# Values estimated by a neural network for materials that may not exist (not first-principles results)

VIn2Cu3TeSO14 [Cmmm]
functional: ML-r²SCAN
predicted energy gap: 0.67 eV

a-Ti$_{39}$S$_{61}$ (at.%)
functional: ML-r2SCAN+rVV10
remark: a learned potential made the glass
density (d): 3.40 g/cm^3

tetragonal Ba$_{2}$CaAl$_{2}$In$_{2}$Pd [I$\bar{4}$m2]
functional: ML-r²SCAN
shear elastic modulus: 18.5 GPa

hexagonal Cu$_{2}$Sn [P$\bar{6}$2m], Cu_Sn + Sn_Cu antisite pair, charge: 0
functional: ML-r²SCAN
close anti-site pair energy: 0.83 eV

YAlN2 [I-42d]
functional: ML-r2SCAN and HSE06
static ε$_{r}$: 14.9

(101)-oriented tetragonal Ti$_{8}$W$_{7}$ surface [P4$_{2}$/mnm]
functional: ML-r²SCAN
work function φ: 3.78 eV

monoclinic Hg$_{3}$Be$_{4}$Te$_{7}$ [C2], Be-on-Te antisite defect
functional: ML-r2SCAN with HSE06 band edges
remark: further charges may be stable
acceptor ionization energy (0/-1): 0.98 eV

Ag3 Pr1 Te3(2-1-16) [R-3]
functional: ML-r²SCAN
remark: 4f levels left out
ionization energy: 5.04 eV

Fe(110) deposited on Ta-terminated ε-TaN-structured TaN(0001)
functional: ML-r2SCAN+rVV10
remark: this method failed a lab check
interfacial work of separation: 5.68 J/m²

rhombohedral Zn$_{7}$Si$_{7}$Te$_{2}$As$_{15}$ [R$\bar{3}$]
functional: ML-DD-r2SCANH with spin-orbit coupling
predicted energy gap: 0.43 eV

hexagonal Pt [P6$_{3}$/mmc], dilute La dopant
functional: ML-r²SCAN
solution energy referenced to the solute's elemental chemical potential: -2.64 eV

C28H12F4I2O2 [P-1]
functional: ML-r2SCAN+rVV10
predicted energy gap: 1.61 eV